amorphous Ga65Al29Si6 oxide by ML-r2SCAN+rVV10 (remark: a learned potential made the glass) -> mass density ρm 4.47 g/cm^3
C2H9ClFeN3O3S in P-1 by ML-HSE -> estimated bandgap energy 3.06 eV